Neural-network predictions for materials that may not exist (not calculations):

With ML-DFT-r2SCAN, we obtain for monoclinic AgTa2Mg2NdO9 [P2_1/c, monoclinic] (remark: without LO-TO splitting) a maximum zone-center phonon frequency (no LO-TO splitting) of 843 cm^-1.